Estimated by a model fitted to DFT

Compound; Theory; Remark; Ideal work of separation [J m⁻²]
P-3m1 Sc2C(0001) on Pnma LaFeO3(110); estimated r2SCAN+rVV10; this method failed a lab check: work of separation; 3.16
Fm-3m Pd (110) deposited on P4/nmm BiOBr (001); estimated r2SCAN+rVV10; this method failed a lab check: work of separation; 0.78
Pm-3m LaZn (110) deposited on R-3m Ge4As2Te7 (0001); estimated r2SCAN+rVV10; this method failed a lab check: work of separation; 1.46
P21/c MoO2 (10-1) deposited on P3121 Se (10-10); estimated r2SCAN+rVV10; this method failed a lab check: work of separation; 0.31
Au (001)/Mo2N (100) interface; estimated r2SCAN+rVV10; this method has passed no lab check, and failed one on pairs that react; 2.78
Hf (0001)/SrSnO3 (001) interface; estimated r2SCAN+rVV10; this method failed a lab check: a work of adhesion's change between two substrates; 4.68
Fm-3m LaTe (100) deposited on Pnna GeAsSe (001); estimated r2SCAN+rVV10; this method failed a lab check: work of separation; 0.99
P63/mmc Ta2GaC (0001) deposited on Fm-3m Ag (110); estimated r2SCAN+rVV10; -; 3.13
P4/mmm PdHg (101) deposited on C2/c BiVO4 (11-1); estimated r2SCAN+rVV10; this method failed a lab check: work of separation; 0.69
Fm-3m ThN (100) deposited on Im-3m Mo (100); estimated r2SCAN+rVV10; -; 2.92
P4/nmm LaOBr (001) deposited on C2/c Ba2ZnO3 (001); estimated r2SCAN+rVV10; -; 0.32
P213 PtAl (111) deposited on P63/mmc Tm (0001); estimated r2SCAN+rVV10; -; 4.12